Surrogate-model predictions

Crystal	Functional	Work of separation [J/m^2]
LuNiSb (110) on top of lanthanum phosphide (100)	ML-predicted r²SCAN+rVV10	1.32